Surrogate-model predictions:

formula & theory & remark & mass density [g/cm³] \\
\hline
amorphous SiPTiO$_x$ (Si:P:Ti = 57:22:21) & ML-r2SCAN+rVV10 & a learned potential made the glass & 2.49 \\